Surrogate-model predictions

With ML-predicted r2SCAN+rVV10, we obtain for the CsAu(100)/NiFe2O4(100) [spinel (110)] interface an ideal work of separation of 1.06 J/m2.
With ML-predicted r2SCAN+rVV10, we obtain for the YB4(001)/VTc(111) interface an ideal work of separation of 4.98 J/m2.
Calculations on the KO(111)/SrCaGe(001) interface with ML-predicted r2SCAN+rVV10 yield an ideal work of separation of 0.93 J/m2.
Calculations on P4/nmm PaAs2(001) on R-3 NaBiO3(0001) with ML-predicted r2SCAN+rVV10 (remark: this method failed a lab check: work of separation) yield an ideal work of separation of 4.62 J/m2.
Calculations on the GeSe(001)/Na2O(110) interface with ML-predicted r2SCAN+rVV10 yield an ideal work of separation of 1.01 J/m2.
With ML-predicted r2SCAN+rVV10, we obtain for the Ir2P(100)/Al4C3(0001) interface (remark: this method failed a lab check: work of separation) an ideal work of separation of 3.53 J/m2.
Calculations on the La(001)–SiO2(101) (α-cristobalite structure) interface with ML-predicted r2SCAN+rVV10 (remark: this method failed a lab check: a work of adhesion's change between two substrates) yield an ideal work of separation of 0.26 J/m2.
With ML-predicted r2SCAN+rVV10, we obtain for I-42d CdSiAs2(110) on Pnma BaCu2Se2(100) an ideal work of separation of 1.08 J/m2.
Calculations on the SrHg(110)/NbPd3(112) interface with ML-predicted r2SCAN+rVV10 yield an ideal work of separation of 2.47 J/m2.
Calculations on the IrO2(110)/Ag2SiS3(001) interface with ML-predicted r2SCAN+rVV10 (remark: this method failed a lab check: work of separation) yield an ideal work of separation of 0.86 J/m2.
With ML-predicted r2SCAN+rVV10, we obtain for the NiS(02-21)/Pt(111) interface an ideal work of separation of 2.46 J/m2.
With ML-predicted r2SCAN+rVV10, we obtain for P63/mmc Cr2AlC(0001) on P63/mmc Mg(0001) an ideal work of separation of 2.94 J/m2.
Calculations on the LuRh2(100)/ZrRh3(100) interface with ML-predicted r2SCAN+rVV10 yield an ideal work of separation of 3.83 J/m2.
With ML-predicted r2SCAN+rVV10, we obtain for Fd-3m TiW(111) [bcc (111)] on I4/mmm TiGa3(001) an ideal work of separation of 3.72 J/m2.
Calculations on I-4 ZnIn2Te4(100) on F-43m ScPtSb(100) with ML-predicted r2SCAN+rVV10 yield an ideal work of separation of 1.11 J/m2.
With ML-predicted r2SCAN+rVV10, we obtain for the Pt2Si(112)/LiNbO2(0001) interface (remark: this method failed a lab check: work of separation) an ideal work of separation of 1.16 J/m2.
With ML-predicted r2SCAN+rVV10, we obtain for the Sc(0001)–ZnTiO3(0001) (ilmenite type) interface (remark: this method failed a lab check: a work of adhesion's change between two substrates) an ideal work of separation of 3.6 J/m2.
With ML-predicted r2SCAN+rVV10, we obtain for the In(110)/WSi2(001) interface an ideal work of separation of 1.55 J/m2.
With ML-predicted r2SCAN+rVV10, we obtain for Im-3m Cs(111) on F-43m ZnTe(111)A (remark: this method failed a lab check: work of separation) an ideal work of separation of 1.16 J/m2.
With ML-predicted r2SCAN+rVV10, we obtain for I4/mmm Pt2Si(112) on Pnma Bi2S3(100) (remark: this method failed a lab check: work of separation) an ideal work of separation of 0.9 J/m2.
With ML-predicted r2SCAN+rVV10, we obtain for CuZn(110) on TiSi-ended Ti5Si3(0001) (Mn5Si3 structure) (remark: this method has passed no lab check, and failed one on pairs that react) an ideal work of separation of 2.84 J/m2.
Calculations on the RuO2(110)/CaTi2O4(001) interface with ML-predicted r2SCAN+rVV10 yield an ideal work of separation of 2.59 J/m2.
With ML-predicted r2SCAN+rVV10, we obtain for the W2B(001)/RbF(100) interface (remark: this method failed a lab check: work of separation) an ideal work of separation of 0.52 J/m2.
Calculations on the PdGe(111)/SnSe2(0001) interface with ML-predicted r2SCAN+rVV10 (remark: this method failed a lab check: work of separation) yield an ideal work of separation of 0.96 J/m2.
With ML-predicted r2SCAN+rVV10, we obtain for the cubic ZnS(111)B/Ca2AsI(0001) interface an ideal work of separation of 0.22 J/m2.
Calculations on Pn-3m SiC2N4(110) on P42/mnm SnO2(100) with ML-predicted r2SCAN+rVV10 yield an ideal work of separation of 0.44 J/m2.
With ML-predicted r2SCAN+rVV10, we obtain for R-3m CdCl2(0001) on I41/a SrZnF4(112) an ideal work of separation of 0.36 J/m2.
With ML-predicted r2SCAN+rVV10, we obtain for Fm-3m CdF2(111) on Pn-3m Ag2O(100) an ideal work of separation of 0.98 J/m2.
With ML-predicted r2SCAN+rVV10, we obtain for the LiCoO2(0001)/WS2(0001) interface an ideal work of separation of 0.57 J/m2.
With ML-predicted r2SCAN+rVV10, we obtain for I4/mcm Ta2B(101) on Cmcm SnSe(111) (remark: this method failed a lab check: work of separation) an ideal work of separation of 2.89 J/m2.
With ML-predicted r2SCAN+rVV10, we obtain for the Al(111)–TiSi(210) (FeB type) interface (remark: this method has passed no lab check, and failed one on pairs that react) an ideal work of separation of 2.11 J/m2.
With ML-predicted r2SCAN+rVV10, we obtain for the CoAl(111)/TiSe2(0001) interface an ideal work of separation of 1.78 J/m2.